Estimated by a model fitted to DFT

B on Al's site next to C on O's site in rhombohedral LaAlO3 [R-3c] was studied in ML-estimated HSE06 (remark: shallow levels aren't counted), where its (+4/+6) transition level above the valence band equals 1.73 eV.
Within ML-estimated HSE06, copper interstitial migration in bixbyite yttrium oxide [No. 206] (doubly positive) is found to have a migration barrier of 1.12 eV.
Ag on Si's site next to C on Si's site in alpha-quartz SiO2 [P3221] was studied in ML-HSE06, where its complex binding energy (Ag_Si⁰ + C_Si⁺¹ -> (Ag_Si–C_Si)⁺¹, positive means attraction) equals 1.67 eV.
The C_O–Sb_Al pair in corundum (alumina) was studied in surrogate HSE06 (remark: shallow levels aren't counted), where its (+6/+8) transition level above the valence band equals 0.24 eV.
The Se_Si–Na_i pair in silicon-I was studied in surrogate HSE06 (remark: shallow levels aren't counted), where its (0/+1) donor level above the valence band equals 1.06 eV.
Within ML-predicted r2SCAN, Ag migration by the vacancy mechanism in NiSi [Pnma] (orthorhombic, on Si's site, paired with a vacancy of Si) is found to have a migration barrier of 1.88 eV.
The Br_O–P_Hf pair in baddeleyite-type hafnium oxide was studied in estimated HSE06, where its complex binding energy (neutral pair from neutral constituents, positive means attraction) equals 2.87 eV.
Within estimated HSE06, the Pd_Si–Zn_Si pair in 4H-silicon carbide (remark: shallow levels aren't counted) is found to have a (−1/0) acceptor level below the conduction band of 2.51 eV.
The Be_Ga–Se_O pair in IGZO [No. 10] (an ordered alloy) was studied in surrogate HSE06, where its complex binding energy (Be_Ga⁻¹ + Se_O⁺² -> (Be_Ga–Se_O)⁺¹, positive means attraction) equals 1.79 eV.
Within ML-predicted HSE06, the C_O–Ta_Sn pair in rutile tin dioxide is found to have a complex binding energy (neutral pair from neutral constituents, positive means attraction) of 1.17 eV.
The Hf_Si–In_Si pair in β-silicon nitride was studied in ML-HSE06, where its complex binding energy (neutral pair from neutral constituents, positive means attraction) equals 0.08 eV.
The Cl_As–Hf_Al pair in cubic aluminum arsenide was studied in ML-predicted HSE06, where its complex binding energy (Cl_As⁺² + Hf_Al⁺¹ -> (Cl_As–Hf_Al)⁺³, positive means attraction) equals -0.58 eV.
Within surrogate HSE06, the Ca_Ga–Li_i pair in zincblende gallium phosphide is found to have a complex binding energy (Ca_Ga⁻¹ + Li_i⁺¹ -> (Ca_Ga–Li_i)⁰, positive means attraction) of 0.53 eV.
Vacancy-assisted diffusion of substitutional iodine on tellurium sites in zincblende zinc telluride [No. 216] (singly positive) was studied in ML-estimated HSE06, where its migration barrier equals 2.07 eV.
C on O's site next to a vacancy of Ge in α-quartz GeO2 [P3121] was studied in surrogate HSE06, where its complex binding energy (C_O⁺² + V_Ge⁰ -> (C_O–V_Ge)⁺², positive means attraction) equals 7.46 eV.
Li migration by the vacancy mechanism in TiN [Fm-3m] (rock-salt, on Ti's site, paired with a vacancy of Ti) was studied in ML-estimated r2SCAN, where its migration barrier equals 3.13 eV.